Output of a DFT surrogate for known or invented materials

According to ML-r²SCAN, Zr6NiGa2 (P-62m) has a least unscreened plasma energy over polarisations of 2.5 eV.

At the ML-r²SCAN level, HfTiO2 (Pc) shows a least unscreened plasma energy over polarisations of 0.8 eV.

According to ML-r²SCAN, Fe12Cu2Ge7 (P-6) has a least unscreened plasma energy over polarisations of 3.0 eV.

According to ML-r²SCAN, trigonal Co$_3$Dy$_3$LuSr$_9$ (No. 164) has a least unscreened plasma energy over polarisations of 1.5 eV.

According to ML-r²SCAN, trigonal Al$_2$Pb$_4$Sc$_3$ (No. 164) has a least unscreened plasma energy over polarisations of 2.7 eV.

According to ML-r²SCAN, orthorhombic GeNi$_3$Sn$_{10}$Zr$_{10}$ (No. 63) has a least unscreened plasma energy over polarisations of 1.8 eV.

At the ML-r²SCAN level, Ac2GaS (Cmcm) shows a least unscreened plasma energy over polarisations of 2.0 eV.

At the ML-r²SCAN level, hexagonal GeMg$_2$Rh (No. 194) shows a least unscreened plasma energy over polarisations of 1.5 eV.

According to ML-r²SCAN, tetragonal Fe$_4$HfSi$_4$Zr (No. 123) has a least unscreened plasma energy over polarisations of 3.0 eV.

At the ML-r²SCAN level, tetragonal Pd$_9$WZn$_2$ (No. 123) shows a least unscreened plasma energy over polarisations of 2.2 eV.

At the ML-r²SCAN level, NaYGe2 (Pnma) shows a least unscreened plasma energy over polarisations of 1.5 eV.

At the ML-r²SCAN level, Sc₄UAgN₄ (Pmm2) shows a least unscreened plasma energy over polarisations of 1.0 eV.